Surrogate-model predictions

At the estimated HSE06 level, the Cr_i-H_i complex in polar orthorhombic HfO2 (remark: shallow levels aren't counted) shows a transition level below conduction band (+1/0) of 2.27 eV.